Surrogate-model predictions

- TaNi2 (001) (I4/mmm)/NaCl (110) (Fm-3m) interface: estimated r2SCAN+rVV10 (remark: this method failed a lab check: work of separation) work of separation 0.7 J/m²
- I4/mmm Pt2Si(112) on P4/nmm TaMoN(001): estimated r2SCAN+rVV10 work of separation 1.9 J/m²